# ML estimates (not first-principles results)

a-Ge$_{33}$Sb$_{24}$Se$_{23}$Si$_{20}$
functional: ML-r²SCAN+rVV10
remark: a learned potential made the glass
ΔE$_{form}$: 0.03 eV atom⁻¹

ZnS0.5625Se0.125Te0.3125/In0.5Al0.125Ga0.375As0.625P0.375 on GaAs(001)
functional: ML-HSE06+SOC
remark: this method failed a lab check
conduction band lineup (In$_{0.5}$Al$_{0.125}$Ga$_{0.375}$As$_{0.625}$P$_{0.375}$ measured from ZnS$_{0.5625}$Se$_{0.125}$Te$_{0.3125}$): -0.33 eV

Nb$_2$Ga$_2$ZnAl in Cmcm
functional: ML-DFT (r2SCAN)
formation energy from the elements: -0.36 eV atom⁻¹

Ba$_3$Ca$_2$Si$_2$N$_6$ in C2/c, point defect C$_\text{N}$
functional: ML-r²SCAN with HSE06 band edges
remark: further charges may be stable
E(+/0) - E$_{VBM}$: 0.15 eV

LiCaAs in P-62m
functional: ML-DFT (r2SCAN)
bulk modulus K: 48.4 GPa

YCuS$_2$(100) (Pnma) covered by BaO$_2$(001) (I4/mmm)
functional: ML-r²SCAN+rVV10 with HSE06 band edges
valence band lineup (BaO$_2$ measured from YCuS$_2$): -0.88 eV

Ni3ScAs in R3, (0001) surface
functional: ML-DFT (r2SCAN)
vacuum work function: 4.31 eV

a-In$_{0.66}$Ga$_{0.2}$Zn$_{0.14}$O$_{1.43}$
functional: ML-r²SCAN with HSE06's shift
remark: a learned potential made the glass; this method failed a lab check
predicted E$_{Tauc}$: 2.12 eV

a-Al$_{17}$As$_{30}$Sb$_{22}$Se$_4$Te$_{27}$
functional: ML-r²SCAN+D3
remark: a learned potential made the glass
energy of formation per atom: -0.17 eV atom⁻¹

MgCd$_2$Te$_3$ in Cmc2$_1$
functional: ML-DFT (r2SCAN)
r2SCAN-BTE orientationally averaged lattice thermal conductivity at 300 K in the isotopically pure limit: 3.8 W/m·K

Bi2MgS4 in C2/m, (10-1) surface
functional: ML-r²SCAN+rVV10
valence band maximum below the vacuum level: 5.48 eV

GaHBr$_2$ in C222, T = 300 K
functional: ML-r²SCAN+rVV10
κ$_{lat}$ without phonon-isotope scattering: 1.04 W/m·K

C$_2$H$_6$N$_4$S in C2/c
functional: ML-DFT (r2SCAN)
bulk modulus K: 14.5 GPa

Ti2AlC on Si(111), with segregated Zr
functional: ML-DFT (r2SCAN)
interface energy per unit area: -0.56 J/m2

Ag(111)/Si-terminated La$_2$SiO$_5$(010) (X1 oxyorthosilicate structure) stack
functional: ML-r²SCAN+rVV10
remark: this method failed a lab check
ideal work of separation (W$_{sep}$): 0.64 J/m2

CsKCa2Sb2 in P4mm, Zn on Cs's site
functional: ML-r²SCAN with HSE06 band edges
remark: further charges may be stable
E(+/0) - E$_{VBM}$: 1.19 eV

YScRh4N6 in P21, (001) surface
functional: ML-r²SCAN+rVV10
valence band maximum below the vacuum level: 3.84 eV

K$_2$Ni$_2$Si$_2$O$_7$ in P6$_3$/mcm
functional: ML-r²SCAN+U
remark: without LO-TO splitting
highest phonon wavenumber at q = 0 (without LO–TO splitting): 1026 cm⁻¹

Bi$_8$Se$_9$S$_3$ (010) in Fddd
functional: ML-DFT (r2SCAN)
surface formation energy: 0.28 J/m2

amorphous SiO2/HfO2 with an oxide layer of 75% Dy and 25% Zr
functional: ML-DFT (r2SCAN)
remark: a learned potential made the glass; this method failed a lab check; the HfO2 is largely crystalline
ΔV$_T$: -0.311 V

monolayer WS2 on NbN(100)
functional: ML-r²SCAN+rVV10 with HSE06 band edges
remark: this method failed a lab check
electron Schottky barrier: 0.24 eV

crystalline Ta$_3$YN$_4$ in contact with amorphous ZrO$_2$
functional: ML-DFT (r2SCAN)
remark: a learned potential made the glass; this method failed a lab check
effective work function: 3.68 eV

Eu$_3$Cu$_3$Al$_2$ in P6$_3$/mcm
functional: ML-DFT (r2SCAN)
ħω_p: 2.23 eV

Hf$_2$Zr$_6$N$_7$ in P4$_3$32
functional: ML-DFT (r2SCAN)
formation energy from the elements: -1.84 eV atom⁻¹